{"formula": "Ti2VNi", "sg": "Fm-3m", "xc": "ML-DFT (r2SCAN)", "reflectance (450 nm) [%]": 53.7}
{"formula": "HfZrCrAg", "sg": "P4mm", "xc": "ML-DFT (r2SCAN)", "reflectance (450 nm) [%]": 48.8}
{"formula": "Fe2RhNb", "sg": "F-43m", "xc": "ML-DFT (r2SCAN)", "reflectance (450 nm) [%]": 54.8}
{"formula": "Y3Ba", "sg": "Immm", "xc": "ML-DFT (r2SCAN)", "reflectance (450 nm) [%]": 55.5}
{"formula": "Ca2MgCu3As4", "sg": "P-4m2", "xc": "ML-DFT (r2SCAN)", "reflectance (450 nm) [%]": 42.8}
{"formula": "Ag3UO8", "sg": "R-3m", "xc": "ML-r2SCAN+U", "reflectance (450 nm) [%]": 26.2}
{"formula": "Zr3C3In2", "sg": "P6_3/mcm", "xc": "ML-DFT (r2SCAN)", "reflectance (450 nm) [%]": 43.7}
{"formula": "Ta3WK4", "sg": "P4/nmm", "xc": "ML-DFT (r2SCAN)", "reflectance (450 nm) [%]": 39.2}
{"formula": "ErVMg", "sg": "P6_3mc", "xc": "ML-DFT (r2SCAN)", "reflectance (450 nm) [%]": 55.7}
{"formula": "Ca2Cu6As5", "sg": "I4/mmm", "xc": "ML-DFT (r2SCAN)", "reflectance (450 nm) [%]": 42.9}
{"formula": "CaPt5Al", "sg": "P4/mmm", "xc": "ML-DFT (r2SCAN)", "reflectance (450 nm) [%]": 58.2}
{"formula": "TiAl4Zn4Pd4Au", "sg": "Pmmm", "xc": "ML-DFT (r2SCAN)", "reflectance (450 nm) [%]": 52.9}